Surrogate-model predictions

| Crystal | Symmetry | System | Theory | Result |
|---|---|---|---|---|
| wurtzite GaN | P63mc | Mg on Ga's site next to interstitial H | surrogate HSE | pairing energy (positive = bound) for Mg(Ga)′ + Hᵢ• -> (Mg(Ga)–Hᵢ)× 1.12 eV |
| ordered Hf₀.₅Zr₀.₅O₂ | Pc | (C(Zr) + Si(Hf)) complex, ordered arrangement of the alloy atoms | estimated HSE | pairing energy (positive = bound) for n-type limit, EF = Ec 0.09 eV |
| 4H-SiC | - | (F(C) + Cᵢ) complex | ML-estimated HSE | pairing energy (positive = bound) for F(C)• + Cᵢ′′ -> (F(C)–Cᵢ)′ 4.81 eV |
| baddeleyite-type HfO₂ | - | (Coᵢ + Liᵢ) complex | ML-predicted HSE | pairing energy (positive = bound) for Coᵢ′ + Liᵢ′ -> (Coᵢ–Liᵢ)′′ 0.25 eV |
| α-quartz GeO₂ | P3₁21 | (Mg(Ge) + W(Ge)) complex | ML-predicted HSE | pairing energy (positive = bound) for neutral pair from neutral constituents 4.52 eV |
| low quartz (SiO₂) | - | (Naᵢ + Naᵢ) complex | surrogate HSE | pairing energy (positive = bound) for n-type limit, EF = Ec 0.22 eV |
| h-BN | P63/mmc | Si on N's site next to Y on B's site | ML-HSE | pairing energy (positive = bound) for EF = Ev + Eg/2 1.28 eV |
| theta-Al₂O₃ | - | (Cl(O) + Cᵢ) complex | ML-HSE | pairing energy (positive = bound) for neutral pair from neutral constituents 2.68 eV |
| hafnon (HfSiO₄) | - | (In(Hf) + Mn(Si)) complex | ML-predicted HSE | pairing energy (positive = bound) for n-type limit, EF = Ec -0.87 eV |
| Si | - | (Cuᵢ + Liᵢ) complex | surrogate HSE | pairing energy (positive = bound) for neutral pair from neutral constituents 0.41 eV |
| wurtzite ZnO | P63mc | Sn on Zn's site next to interstitial Zn | estimated HSE | pairing energy (positive = bound) for Sn(Zn)• + Znᵢ•• + e⁻ -> (Sn(Zn)–Znᵢ)•• 0.05 eV |
| zinc-blende GaAs | F-43m | In on Ga's site next to interstitial F | surrogate HSE | pairing energy (positive = bound) for neutral pair from neutral constituents 0.01 eV |